Estimated by a model fitted to DFT

| formula | functional | remark | work of separation W_sep [J m-2] |
|---|---|---|---|
| cubic TiN(100)/tetragonal InBi(001) interface | surrogate r2SCAN+rVV10 | - | 0.69 |
| Y(0001) on Ta2B(101) (CuAl2 structure) | surrogate r2SCAN+rVV10 | this method has passed no lab check, and failed one on pairs that react | 3.26 |
| Pt(001)/Ti-terminated TiB₂(0001) interface | surrogate r2SCAN+rVV10 | this method has passed no lab check, and failed one on pairs that react | 7.16 |
| α-AlAsO₄(0001)/trigonal HfS₂(0001) interface | surrogate r2SCAN+rVV10 | - | 0.28 |
| orthorhombic NiSi(011)/hexagonal Pt₂Si₃(0001) interface | surrogate r2SCAN+rVV10 | - | 2.59 |
| P63/mmc Zr(0001) on R-3m Ba3V2O8(0001) | surrogate r2SCAN+rVV10 | this method failed a lab check: work of separation | 1.31 |
| P6/mmm YCo5(0001) on P42/mnm MoO2(101) | surrogate r2SCAN+rVV10 | - | 2.47 |
| orthorhombic Fe₃Al₂Si₄(001)/orthorhombic Na₂PtO₂(011) interface | surrogate r2SCAN+rVV10 | this method failed a lab check: work of separation | 1.2 |
| L12 VRh₃(111)/hexagonal Ta₂AlC(0001) interface | surrogate r2SCAN+rVV10 | - | 5.79 |
| hexagonal Tb(10-10)/L10 NbIr(110) interface | surrogate r2SCAN+rVV10 | - | 3.65 |
| P63/mmc Hf(0001) on Fm-3m Ba2MgWO6(111) | surrogate r2SCAN+rVV10 | this method failed a lab check: work of separation | 1.76 |
| hexagonal La(0001)/orthorhombic ZnGeN₂(100) interface | surrogate r2SCAN+rVV10 | this method failed a lab check: work of separation | 2.93 |
| Fm-3m ScS(100) on P-31c Ti6O(0001) | surrogate r2SCAN+rVV10 | - | 2.36 |
| orthorhombic Mo₂C(010)/cubic HoTl(110) interface | surrogate r2SCAN+rVV10 | - | 3.41 |
| I41/amd GdVO4(100) on F-43m LiZnN(110) | surrogate r2SCAN+rVV10 | - | 0.92 |
| fluorite-type DyH₂(111)/cubic HfN(100) interface | surrogate r2SCAN+rVV10 | - | 1.79 |
| hexagonal Sc₅Si₃(0001)/hexagonal V₂AlC(0001) interface | surrogate r2SCAN+rVV10 | - | 4.21 |
| tetragonal Sn(100)/cubic TiPtGe(110) interface | surrogate r2SCAN+rVV10 | this method failed a lab check: work of separation | 2.03 |
| Td-WTe₂(001)/cubic TmAu(100) interface | surrogate r2SCAN+rVV10 | - | 1.56 |
| hexagonal ScB₂(0001)/rhombohedral Y₆WO₁₂(11-20) interface | surrogate r2SCAN+rVV10 | this method failed a lab check: work of separation | 1.59 |
| fcc Pt(111)/rhombohedral La₄Ti₃O₁₂(01-12) interface | surrogate r2SCAN+rVV10 | this method failed a lab check: work of separation | 1.28 |
| rutile IrO₂(100)/rhombohedral Bi₄Se₃(0001) interface | surrogate r2SCAN+rVV10 | - | 1.04 |
| L12 ThRh₃(100)/hexagonal NbAu₂(10-10) interface | surrogate r2SCAN+rVV10 | - | 5.55 |
| hexagonal Hf₅Ge₃(10-10)/cubic LaPt₂(110) interface | surrogate r2SCAN+rVV10 | - | 3.5 |
| rhombohedral Ni₃Se₂(10-11)/orthorhombic SrSnO₃(010) interface | surrogate r2SCAN+rVV10 | this method failed a lab check: work of separation | 0.91 |
| cubic K₂Pt(111)/rhombohedral InF₃(0001) interface | surrogate r2SCAN+rVV10 | - | 1.05 |
| I4/mcm Ir3Si(110) on I41/a BaMoO4(112) | surrogate r2SCAN+rVV10 | this method failed a lab check: work of separation | 1.23 |
| tetragonal ZrS(001)/cubic Pd₃Sn(100) interface | surrogate r2SCAN+rVV10 | - | 1.93 |
| Pb(111)/MgWO₄(−111) interface | surrogate r2SCAN+rVV10 | this method failed a lab check: a work of adhesion's change between two substrates | 0.35 |
| CsCl-type YbIn(111)/CaCu5-type ThIr₅(11-21) interface | surrogate r2SCAN+rVV10 | - | 3.45 |
| CoAl(110)/CoSi(110) interface | surrogate r2SCAN+rVV10 | this method has passed no lab check, and failed one on pairs that react | 3.24 |
| hexagonal Be(0001)/cubic NaCl(100) interface | surrogate r2SCAN+rVV10 | this method failed a lab check: work of separation | 0.3 |